Output of a DFT surrogate for known or invented materials.

With ML-r²SCAN, we obtain for AsIrP$_2$Pr$_2$Rh$_2$Sc in P1 a second-order elastic constant C$_{13}$ of 96 GPa.